## amorphous HfO2–Ta2O5–TiO2–La2O3 (40.8 mol% HfO2, 19.1 mol% Ta2O5, 27.6 mol% TiO2, 12.5 mol% La2O3)
ML-r2SCAN+rVV10 results
remark: a learned potential made the glass
formation energy: -3.47 eV/atom

## amorphous B2O3–MgO–GeO2 (37.9 mol% B2O3, 45.5 mol% MgO, 16.6 mol% GeO2)
ML-r2SCAN+rVV10 results
remark: a learned potential made the glass
formation energy: -2.55 eV/atom

## amorphous Zn72N18Ga10 oxide
ML-r2SCAN+rVV10 results
remark: a learned potential made the glass
formation energy: -1.63 eV/atom

## amorphous Al40Hf28Ta19Si13 (at.%)
ML-r2SCAN results
remark: a learned potential made the glass
formation energy: -0.26 eV/atom

## amorphous Sr46Ti37Ag17 oxide
ML-r2SCAN+rVV10 results
remark: a learned potential made the glass
formation energy: -3.02 eV/atom

## amorphous Hf50Si33Mg17 oxynitride with 30% N
ML-r2SCAN+rVV10 results
remark: a learned potential made the glass
formation energy: -2.74 eV/atom

## amorphous Al2O3–ZrO2–La2O3 (48.8 mol% Al2O3, 37.4 mol% ZrO2, 13.8 mol% La2O3)
ML-r2SCAN+rVV10 results
remark: a learned potential made the glass
formation energy: -3.44 eV/atom

## amorphous La74Ti7Si19 (at.%)
ML-r2SCAN results
remark: a learned potential made the glass
formation energy: -0.20 eV/atom

## amorphous ZnO–SnO2–Ga2O3 (77.1 mol% ZnO, 18.8 mol% SnO2, 4.2 mol% Ga2O3)
ML-r2SCAN+rVV10 results
remark: a learned potential made the glass
formation energy: -1.64 eV/atom

## amorphous HfO2–SiO2–Al2O3 (55.7 mol% HfO2, 35 mol% SiO2, 9.3 mol% Al2O3)
ML-r2SCAN+rVV10 results
remark: a learned potential made the glass
formation energy: -3.37 eV/atom

## amorphous Nb47P53 (at.%)
ML-r2SCAN+rVV10 results
remark: a learned potential made the glass
formation energy: -0.67 eV/atom

## amorphous Si0.68Ca0.24Zr0.08O1.39N0.25
ML-r2SCAN+rVV10 results
remark: a learned potential made the glass
formation energy: -2.83 eV/atom

## amorphous Ni69Nb31 (at.%)
ML-r2SCAN results
remark: a learned potential made the glass
formation energy: -0.10 eV/atom

## amorphous Ga61Ge25Si14 oxide
ML-r2SCAN+rVV10 results
remark: a learned potential made the glass
formation energy: -2.05 eV/atom

## amorphous As2Te19Se79 (at.%)
ML-r2SCAN+rVV10 results
remark: a learned potential made the glass
formation energy: 0.10 eV/atom

## amorphous Ge39Se34W27 oxide
ML-r2SCAN+rVV10 results
remark: a learned potential made the glass
formation energy: -1.71 eV/atom

## amorphous Co51B19P30 (at.%)
ML-r2SCAN results
remark: a learned potential made the glass
formation energy: -0.18 eV/atom

## amorphous In33Se38S29
ML-r2SCAN+rVV10 results
remark: a learned potential made the glass
formation energy: -0.50 eV/atom

## amorphous La2O3–TiO2–Al2O3 (60.9 mol% La2O3, 26.1 mol% TiO2, 13 mol% Al2O3)
ML-r2SCAN+rVV10 results
remark: a learned potential made the glass
formation energy: -3.63 eV/atom

## amorphous Ti68Ta22Si10 oxide
ML-r2SCAN+rVV10 results
remark: a learned potential made the glass
formation energy: -3.19 eV/atom

## amorphous Hf46Ta27Ti12Si15 (at.%)
ML-r2SCAN results
remark: a learned potential made the glass
formation energy: -0.12 eV/atom

## amorphous Al2O3–HfO2–SrO–La2O3 (26.2 mol% Al2O3, 35.9 mol% HfO2, 26.2 mol% SrO, 11.7 mol% La2O3)
ML-r2SCAN+rVV10 results
remark: a learned potential made the glass
formation energy: -3.49 eV/atom

## amorphous In41Ge26S33 (at.%)
ML-r2SCAN+rVV10 results
remark: a learned potential made the glass
formation energy: -0.30 eV/atom

## amorphous Si50Zr28B22 oxynitride with 52% N
ML-r2SCAN+rVV10 results
remark: a learned potential made the glass
formation energy: -2.03 eV/atom

## amorphous Co55Zr45 oxide
ML-r2SCAN+rVV10 results
remark: a learned potential made the glass
formation energy: -2.77 eV/atom

## amorphous Ca5B15N80 (at.%)
ML-r2SCAN results
remark: a learned potential made the glass
formation energy: -0.73 eV/atom

## amorphous Mo78Au16B6 (at.%)
ML-r2SCAN results
remark: a learned potential made the glass
formation energy: 0.29 eV/atom

## amorphous Ge10As28Sb6Se56 (at.%)
ML-r2SCAN+rVV10 results
remark: a learned potential made the glass
formation energy: -0.10 eV/atom

## amorphous CaO–SiO2–HfO2 (50 mol% CaO, 35 mol% SiO2, 15 mol% HfO2)
ML-r2SCAN+rVV10 results
remark: a learned potential made the glass
formation energy: -3.32 eV/atom

## amorphous BaO–Ta2O5 (73.4 mol% BaO, 26.6 mol% Ta2O5)
ML-r2SCAN+rVV10 results
remark: a learned potential made the glass
formation energy: -3.22 eV/atom

## amorphous Hf0.58La0.29W0.13O1.62N0.24
ML-r2SCAN+rVV10 results
remark: a learned potential made the glass
formation energy: -3.28 eV/atom

## amorphous SiO2–B2O3–CaO (78.9 mol% SiO2, 11.1 mol% B2O3, 10 mol% CaO)
ML-r2SCAN+rVV10 results
remark: a learned potential made the glass
formation energy: -2.92 eV/atom